Surrogate-model predictions for materials that may not exist (not simulated directly).

P4/mbm V3B2(100) on Pnma Cd2GeAs4(001) by ML-r2SCAN+rVV10 with HSE06 band edges (remark: this method failed a lab check) => p-SBH 0.26 eV